Estimated by a model fitted to DFT

Q: What does ML-predicted HSE06 give for P on C's site next to Pt on Si's site in 4H-SiC (P63mc)?
A: The Eb (P_C^1+ + Pt_Si^1- -> (P_C-Pt_Si)^0, positive if bound) is 1.04 eV.

Task: estimate the ML-HSE06 result for a pair made of W at the Hf position and a vanadium interstitial in m-HfO2.
Answer: Eb (W_Hf^1- + vanadium_i^1- -> (W_Hf-vanadium_i)^2-, positive if bound) 1.04 eV

Task: estimate the surrogate HSE06 result for N_O-Zr_Al in θ-Al2O3 (C2/m).
Answer: Eb (N_O^1- + Zr_Al^1+ -> (N_O-Zr_Al)^0, positive if bound) 1.02 eV

Task: estimate the ML-estimated HSE06 result for S_N-Cu_i in wurtzite GaN (P6_3mc).
Answer: Eb (neutral pair from neutral constituents, positive if bound) 0.91 eV

Task: estimate the surrogate HSE06 result for a pair made of a Mn interstitial and a vanadium interstitial in c-Si.
Answer: Eb (Mn_i^0 + vanadium_i^1+ -> (Mn_i-vanadium_i)^1+, positive if bound) 1.11 eV